Learned estimates of DFT results for real and hypothetical materials (not simulated directly).

[ML-r²SCAN with HSE06's shift] amorphous Ge₅₃Ga₉Sb₁₃Se₂₅ (remark: a learned potential made the glass; this method failed a lab check): estimated optical band gap (Tauc) = 0.47 eV